crystal & space group & theory & ΔE(VB1–VB2) [eV] \\
\hline
CsLuGeO3 & P21/m & ML-r2SCAN+rVV10 & 0.885 \\
CaScPO & Pmc21 & ML-r²SCAN & 0.292 \\
K4TiSe4 & P42/nmc & ML-r2SCAN+rVV10 & 0.001 \\
Na6HfZr2Te3Se6 & P21/m & ML-r2SCAN+rVV10 & 0.108 \\
Ca6As2NCl3 & C2/m & ML-r2SCAN+rVV10 & 0.005 \\
KIBr & C2/m & ML-r2SCAN+rVV10 & 0.127 \\
V6SnO2F22 & P63mc & ML-r²SCAN & 0.000 \\
Ag2Rh2TiSe6 & C2/m & ML-r²SCAN & 0.185 \\
Gd2B4O9 & P1 & ML-r²SCAN & 0.063 \\
C10H6BrN3S & P-1 & ML-r²SCAN & 0.056 \\
B4Te2Pb3O12F2 & P-1 & ML-r2SCAN+rVV10 & 0.029 \\
Rb2Na4Li2Al3AgAs6 & P21/c & ML-r2SCAN+rVV10 & 0.042 \\